Predictions of a model fitted to DFT for materials that may not exist (not simulated directly):

an ML model of the study of a defect (r2SCAN+rVV10, against HSE06's band edges, with one trapped carrier's self-interaction removed) gives the point defect As_Sn in hexagonal SnS2 (No. 186) (remark: further charges may be stable) a defect formation energy (DFE) with E_F at the center of the band gap, under defect-favoring growth conditions of 0.7 eV.